Predictions of a model fitted to DFT for materials that may not exist (not first-principles results).

amorphous SiO$_{1.71}$N$_{0.19}$/InGaAs$_2$ insulator-semiconductor interface by ML-r2SCAN with hybrid band edges (remark: a learned potential made the glass; this method failed a lab check) -> conduction band discontinuity (barrier for electrons) 4.50 eV
amorphous HfSrO$_3$/1L MoSe$_2$ insulator-semiconductor interface by ML-r2SCAN with hybrid band edges (remark: a learned potential made the glass; this method failed a lab check) -> conduction band discontinuity (barrier for electrons) 3.13 eV
amorphous P$_{0.9}$Si$_{0.1}$O$_{1.55}$/GaSb insulator-semiconductor interface by ML-r2SCAN with hybrid band edges (remark: a learned potential made the glass; this method failed a lab check) -> conduction band discontinuity (barrier for electrons) 4.06 eV
amorphous Si$_{0.7}$Y$_{0.3}$O$_{1.35}$N$_{0.34}$/SiGe insulator-semiconductor interface by ML-r2SCAN with hybrid band edges (remark: a learned potential made the glass; this method failed a lab check) -> conduction band discontinuity (barrier for electrons) 2.60 eV
amorphous LaNbO4 on InGaAs2 by ML-r2SCAN with hybrid band edges (remark: a learned potential made the glass; this method failed a lab check) -> conduction band discontinuity (barrier for electrons) 2.27 eV
amorphous Nb$_{0.8}$Ga$_{0.2}$O$_{2.3}$/AlGaAs$_2$ insulator-semiconductor interface by ML-r2SCAN with hybrid band edges (remark: a learned potential made the glass; this method failed a lab check) -> conduction band discontinuity (barrier for electrons) -0.06 eV
amorphous BScO$_3$/1L MoS$_2$ insulator-semiconductor interface by ML-r2SCAN with hybrid band edges (remark: a learned potential made the glass; this method failed a lab check) -> conduction band discontinuity (barrier for electrons) 2.79 eV
amorphous Si$_{0.7}$Zr$_{0.3}$O$_{1.45}$N$_{0.36}$/1L MoTe$_2$ insulator-semiconductor interface by ML-r2SCAN with hybrid band edges (remark: a learned potential made the glass; this method failed a lab check) -> conduction band discontinuity (barrier for electrons) 1.51 eV
amorphous Hf$_{0.8}$Nd$_{0.2}$O$_{1.9}$/4H-SiC insulator-semiconductor interface by ML-r2SCAN with hybrid band edges (remark: a learned potential made the glass; this method failed a lab check; 4f levels left out) -> conduction band discontinuity (barrier for electrons) 0.72 eV
amorphous AlO$_{1.29}$N$_{0.14}$/AlGaAs$_2$ insulator-semiconductor interface by ML-r2SCAN with hybrid band edges (remark: a learned potential made the glass; this method failed a lab check) -> conduction band discontinuity (barrier for electrons) 1.23 eV
amorphous LuPrO3 on GaAs by ML-r2SCAN with hybrid band edges (remark: a learned potential made the glass; this method failed a lab check; 4f levels left out) -> conduction band discontinuity (barrier for electrons) 1.89 eV
amorphous Si0.7Zr0.3O1.45N0.36 on InGaAs2 by ML-r2SCAN with hybrid band edges (remark: a learned potential made the glass; this method failed a lab check) -> conduction band discontinuity (barrier for electrons) 3.26 eV
amorphous Sr$_{0.7}$La$_{0.3}$O$_{1.15}$/4H-SiC insulator-semiconductor interface by ML-r2SCAN with hybrid band edges (remark: a learned potential made the glass; this method failed a lab check) -> conduction band discontinuity (barrier for electrons) -0.56 eV
amorphous Nb$_{0.8}$Ti$_{0.2}$S$_{2.06}$N$_{0.23}$/GaN insulator-semiconductor interface by ML-r2SCAN with hybrid band edges (remark: a learned potential made the glass; this method failed a lab check) -> conduction band discontinuity (barrier for electrons) 0.70 eV
amorphous B$_{0.7}$Ga$_{0.3}$O$_{1.29}$N$_{0.14}$/InP insulator-semiconductor interface by ML-r2SCAN with hybrid band edges (remark: a learned potential made the glass; this method failed a lab check) -> conduction band discontinuity (barrier for electrons) 3.19 eV
amorphous TmTaO4 on GaSb by ML-r2SCAN with hybrid band edges (remark: a learned potential made the glass; this method failed a lab check; 4f levels left out) -> conduction band discontinuity (barrier for electrons) 1.89 eV
amorphous P$_{0.7}$Mg$_{0.3}$O$_{2.05}$/1L WS$_2$ insulator-semiconductor interface by ML-r2SCAN with hybrid band edges (remark: a learned potential made the glass; this method failed a lab check) -> conduction band discontinuity (barrier for electrons) 2.79 eV
amorphous Ti$_{0.6}$B$_{0.4}$O$_{1.31}$N$_{0.33}$/4H-SiC insulator-semiconductor interface by ML-r2SCAN with hybrid band edges (remark: a learned potential made the glass; this method failed a lab check) -> conduction band discontinuity (barrier for electrons) -0.20 eV
amorphous Sr$_{0.8}$Zr$_{0.2}$O$_{1.2}$/GaN insulator-semiconductor interface by ML-r2SCAN with hybrid band edges (remark: a learned potential made the glass; this method failed a lab check) -> conduction band discontinuity (barrier for electrons) 1.39 eV
amorphous Hf$_{0.9}$Bi$_{0.1}$O$_{1.95}$/GaN insulator-semiconductor interface by ML-r2SCAN with hybrid band edges (remark: a learned potential made the glass; this method failed a lab check) -> conduction band discontinuity (barrier for electrons) 1.46 eV
amorphous Ga$_{0.5}$Si$_{0.5}$N$_{1.17}$/1L WSe$_2$ insulator-semiconductor interface by ML-r2SCAN with hybrid band edges (remark: a learned potential made the glass; this method failed a lab check) -> conduction band discontinuity (barrier for electrons) 0.47 eV
amorphous Zr0.7P0.3O1.31N0.56 on SiGe by ML-r2SCAN with hybrid band edges (remark: a learned potential made the glass; this method failed a lab check) -> conduction band discontinuity (barrier for electrons) 1.41 eV
amorphous Ge2Ta2O9 on Si by ML-r2SCAN with hybrid band edges (remark: a learned potential made the glass; this method failed a lab check) -> conduction band discontinuity (barrier for electrons) 0.93 eV
amorphous Ga$_{0.7}$In$_{0.3}$O$_{1.5}$/GaN insulator-semiconductor interface by ML-r2SCAN with hybrid band edges (remark: a learned potential made the glass; this method failed a lab check) -> conduction band discontinuity (barrier for electrons) -0.69 eV